- amorphous SiO2/HfO2 with an oxide layer of 75% Pa and 25% Tm: ML-r2SCAN (remark: a learned potential made the glass; this method failed a lab check; the HfO2 is largely crystalline) gate threshold voltage shift -0.122 V